Estimates for ideal, clean interfaces

According to ML-estimated r2SCAN+rVV10, CoS2(100) (Pa-3) deposited on MnAl(001) (P4/mmm) has a work of separation W_sep of 3.2 J/m^2.

According to ML-estimated r2SCAN+rVV10, TaAs2(10-1) (C2/m) deposited on TiO2(110) (P42/mnm) (remark: this method failed a lab check: work of separation) has a work of separation W_sep of 0.4 J/m^2.